Rough figures, taken from calculations and perturbed at random

Formula; Symmetry; System; Theory; Result
MgO; Fm-3m; Cl migration by the interstitial mechanism, rock-salt, charge +1; approximate r2SCAN; rate-limiting migration barrier (in all three dimensions) 1.74 eV
silicon; -; complex of Pt at a Si site and a Si vacancy; approximate HSE06; fixed-charge binding energy (q = -2) 3.9 eV